Estimated by a model fitted to DFT

crystal	functional	remark	work of separation [J/m²]
rock salt-structured KCl(001)/Mg(0001) interface	ML-r2SCAN+rVV10	this method failed a lab check: a work of adhesion's change between two substrates	0.2
YPd$_3$(110) on a trigonal SiO$_2$(01$\bar{1}$1) substrate	ML-r2SCAN+rVV10	this method failed a lab check: work of separation	2.18
Pm-3m TmMg(100) on Pm-3m Ni3Si(100)	ML-r2SCAN+rVV10	-	3.91
P-62m Pd2Ge(10-10) on Imm2 Cu2GeTe3(121)	ML-r2SCAN+rVV10	-	1.57